Estimated by a model fitted to DFT

tetragonal YB4 (100) grown on fcc Al (110)
functional: ML-estimated r2SCAN+rVV10
work of separation: 2.49 J/m²

tetragonal K2PtCl4 (111) grown on rhombohedral MgCN2 (01-12)
functional: ML-estimated r2SCAN+rVV10
work of separation: 0.34 J/m²

interface between Al3Sc (111) and YAlO3 (100) (orthorhombic perovskite structure)
functional: ML-estimated r2SCAN+rVV10
remark: this method failed a lab check: a work of adhesion's change between two substrates
work of separation: 1.47 J/m²

CsCl-type PrHg (111) grown on hexagonal Ti (0001)
functional: ML-estimated r2SCAN+rVV10
work of separation: 2.61 J/m²

interface between Mo (110) and Ta2Si (112) (CuAl2 structure)
functional: ML-estimated r2SCAN+rVV10
remark: this method has passed no lab check, and failed one on pairs that react
work of separation: 4.6 J/m²

Pm-3m ScPd3(100) on Pm-3m Sr3SnO(100)
functional: ML-estimated r2SCAN+rVV10
work of separation: 2.13 J/m²

C15 MgCu2 (111) grown on α-Ga (111)
functional: ML-estimated r2SCAN+rVV10
work of separation: 2.6 J/m²

P63mc Ru7B3(0001) on P-3m1 SrZn2As2(0001)
functional: ML-estimated r2SCAN+rVV10
remark: this method failed a lab check: work of separation
work of separation: 2.87 J/m²